Values estimated by a neural network for known or invented materials:

ML-DFT (r2SCAN) run on W2Co in Pnnm finished: imaginary part of the interband dielectric function at 0.75 eV = 58
ML-r²SCAN+rVV10 with HSE06 band edges run on R3m MoS2(0001)/R-3m RbLuO2(0001) finished: conduction band offset Ec(MoS2) − Ec(RbLuO2) = -3.97 eV
ML-DFT (r2SCAN) run on V40Ge24Bi3Sb in Cmmm finished: Js = 0.007 T
ML-r²SCAN+rVV10 run on Ba2CdS2Br2 in R-3m finished: me* along c = 0.83 m0
ML-r²SCAN+rVV10 run on Pd(001) on ZnO(11−20) (wurtzite structure) (remark: this method failed a lab check) finished: min(W_sep, 2γ_metal) = 1.67 J/m²
ML-r²SCAN+U+rVV10 run on ZnMn2F6 in C2/c finished: energy separation to the next valence band of the same spin = 0.027 eV
ML-DFT (r2SCAN) run on CaPd2Ag4 in I4/mmm finished: elastic constant C66 = 43.6 GPa
ML-r²SCAN+rVV10 shifted to the HSE06 gap run on Si4H2Cl2O3 in P-1 finished: Abbe value = 23.3
ML-DFT (r2SCAN) run on AgAu4Mn3 in I4/mmm finished: imaginary part of the interband dielectric function at 3 eV = 10.3
ML-DFT (r2SCAN) run on CaScInS4 in Imma finished: elastic constant C13 = 55 GPa
ML-DFT (r2SCAN) run on Cr3FeGa2 in P4mm finished: R(633 nm) = 52.4 %
ML-DFT (r2SCAN) run on K2Zn2O3 in P43212 finished: me* along c = 0.36 m0
ML-r²SCAN+rVV10 with HSE06 band edges run on I4/mmm In(001) deposited on Fd-3m ZnGa2O4(110) (remark: this method failed a lab check) finished: Schottky barrier to the valence band = 3.76 eV
ML-r²SCAN + SOC run on C18H14BrN in P1 finished: SOC-induced spin-splitting parameter α (conduction band) = 0.0654 eV Å
ML-DFT (r2SCAN) run on Ca2TmHf2VNi3 in I4/mmm finished: imaginary part of the interband dielectric function at 0.5 eV = 50
ML-DFT (r2SCAN) run on Ga2Ge in C2/m finished: DOS at the Fermi level = 0.239 per eV per atom